Estimates from a network trained on simulations for known or invented materials (not simulated directly).

crystal  space group  system  functional  lattice thermal diffusivity [mm²/s]
YBiOS2  P4/nmm  at 300 K  ML-r2SCAN+rVV10  2.8
SrSb2O6  C2/m  T = 300 K  ML-r2SCAN meta-GGA  5
VAgSrO4  P21/m  T = 300 K  ML-r2SCAN meta-GGA  0.5
Cu3K2Ge4SiO14  P-1  T = 300 K  ML-r2SCAN+U  0.8
HfCa6Se8  Fm-3m  T = 300 K  ML-r2SCAN meta-GGA  3.2
CoCs2S2  Ibam  T = 300 K  ML-r2SCAN+rVV10  0.9
ReCu2Cl6  R-3  T = 300 K  ML-r2SCAN meta-GGA  0.6
SnTiZrGeO7  I4/m  T = 300 K  ML-r2SCAN meta-GGA  0.8
MoHf2O5  P-1  T = 300 K  ML-r2SCAN meta-GGA  4
BaTa2O4  Pbcm  at 300 K  ML-r2SCAN meta-GGA  8
SrCa2Sb2  P-3m1  at 300 K  ML-r2SCAN+rVV10  2.8
Sn3Tl2SeO6  P-3m1  T = 300 K  ML-r2SCAN meta-GGA  1.5
CaCdSe2  I-42d  at 300 K  ML-r2SCAN+rVV10  1.4
Ba2Zr3Te8  C2/m  at 300 K  ML-r2SCAN+rVV10  1.3
Zn2LaRb3F10  P-1  T = 300 K  ML-r2SCAN meta-GGA  0.4
W4Ag2ScYO16  P21  T = 300 K  ML-r2SCAN meta-GGA  0.5
Bi2Nb2Sr4B2O15  Cmc21  T = 300 K  ML-r2SCAN meta-GGA  0.5
CuCa2Si2O7  P-421m  T = 300 K  ML-r2SCAN meta-GGA  0.6
Bi2Se3O9  P42/nmc  T = 300 K  ML-r2SCAN meta-GGA  0.5
Ga3CaLi3Sr2N6  R-3m  T = 300 K  ML-r2SCAN meta-GGA  2.8
K2MgSiSe4  Fddd  at 300 K  ML-r2SCAN+rVV10  0.4
CuCa2CoF8  P-1  T = 300 K  ML-r2SCAN meta-GGA  0.9
BaGe6O13  P-1  T = 300 K  ML-r2SCAN meta-GGA  1.8
TiY2BaN4  Pmn21  T = 300 K  ML-r2SCAN meta-GGA  3.0